## Sn₂Ir₃Ba in P6/mmm
ML-r2SCAN meta-GGA results
DOS(E_F): 0.368 per eV per atom

## Sr₅Si₃F in I4/mcm
ML-r2SCAN meta-GGA results
DOS(E_F): 0.460 per eV per atom

## SrNb2Fe9 in R-3m
ML-r2SCAN meta-GGA results
DOS(E_F): 0.594 per eV per atom

## In₂CuYb in Cmcm
ML-r2SCAN meta-GGA results
DOS(E_F): 0.617 per eV per atom

## Ca₂SSi₃ in Fmmm
ML-r2SCAN meta-GGA results
DOS(E_F): 0.300 per eV per atom

## MgPt₄Ir₂ in C2/m
ML-r2SCAN meta-GGA results
DOS(E_F): 0.88 per eV per atom

## CoMnTaTi in F4̄3m
ML-r2SCAN meta-GGA results
DOS(E_F): 0.474 per eV per atom

## SnIn₁₀Ge₃Se₁₈ in Fm3̄m
ML-r²SCAN+rVV10 results
DOS(E_F): 0.241 per eV per atom

## Ir6NiRh in P-6m2
ML-r2SCAN meta-GGA results
DOS(E_F): 1.11 per eV per atom

## PdMoTi₂ in P4/mmm
ML-r2SCAN meta-GGA results
DOS(E_F): 0.668 per eV per atom

## Bi₅Er₆Ba₂S₁₀ in P3̄m1
ML-r2SCAN meta-GGA results
DOS(E_F): 0.166 per eV per atom

## Zn₈Al₃Ca in P3m1
ML-r2SCAN meta-GGA results
DOS(E_F): 0.262 per eV per atom

## In₅AgHf₄ in P4/mmm
ML-r2SCAN meta-GGA results
DOS(E_F): 0.497 per eV per atom

## Si₂InZn₇ in P4̄m2
ML-r2SCAN meta-GGA results
DOS(E_F): 0.232 per eV per atom

## V2Mn3 in I4/mmm
ML-r2SCAN meta-GGA results
DOS(E_F): 0.468 per eV per atom

## CoFeTe6 in R-3
ML-r2SCAN meta-GGA results
DOS(E_F): 0.428 per eV per atom

## RuCrLaP₂ in I4̄m2
ML-r2SCAN meta-GGA results
DOS(E_F): 0.401 per eV per atom

## MgNbTeO6 in P-31c
ML-r2SCAN meta-GGA results
DOS(E_F): 0.197 per eV per atom

## Y2Zn3InCu4Pd in Fmmm
ML-r2SCAN meta-GGA results
DOS(E_F): 0.480 per eV per atom

## Re₂Mo₃W₃Zr₄ in R3̄m
ML-r2SCAN meta-GGA results
DOS(E_F): 0.529 per eV per atom

## Mn₃SeBi in P1̄
ML-r²SCAN+rVV10 results
DOS(E_F): 0.351 per eV per atom

## NbSc₆P₄Se in Pm
ML-r2SCAN meta-GGA results
DOS(E_F): 0.375 per eV per atom

## U4Ag7Rh6Au in P-3
ML-r2SCAN meta-GGA results
DOS(E_F): 0.638 per eV per atom

## Mg₁₄Hf₆P₇N₁₂ in P3m1
ML-r2SCAN meta-GGA results
DOS(E_F): 0.131 per eV per atom

## Ni₄Y₃Ca₃ in Amm2
ML-r2SCAN meta-GGA results
DOS(E_F): 0.72 per eV per atom

## In₄GePS₂ in P2/m
ML-r²SCAN+rVV10 results
DOS(E_F): 0.215 per eV per atom

## Te₅Sc₅Sb in P6̄m2
ML-r2SCAN meta-GGA results
DOS(E_F): 0.431 per eV per atom

## CuPtSc₂ in P4/mmm
ML-r2SCAN meta-GGA results
DOS(E_F): 0.623 per eV per atom

## FeHf₃Ce₈Ca₄N₁₆ in Cmcm
ML-r2SCAN meta-GGA results
DOS(E_F): 0.500 per eV per atom

## Fe9Al2Sb in P4/mmm
ML-r2SCAN meta-GGA results
DOS(E_F): 0.555 per eV per atom

## Zn₆PdLa in P4/mmm
ML-r2SCAN meta-GGA results
DOS(E_F): 0.514 per eV per atom

## Sc₄N₅ in I4/m
ML-r2SCAN meta-GGA results
DOS(E_F): 0.372 per eV per atom